Properties predicted by machine learning for materials that may not exist (not first-principles results):

Calculations on CdMg$_9$K$_4$Cs$_2$TeP$_8$ (P$\bar{1}$, triclinic) with ML-r2SCAN+rVV10 yield a formation energy of -0.82 eV/atom.
With ML-PBEsol, we obtain for the (010) facet of CoPd (Fmm2, orthorhombic) a work function of 4.92 eV.
Calculations on AlHgSiSb$_3$ (C222$_1$, orthorhombic) with ML-HSE06 yield a predicted band gap of 0.84 eV.
Calculations on MnNdCsS$_3$ (Cmcm, orthorhombic) with ML-r²SCAN yield a formation energy of -1.80 eV/atom.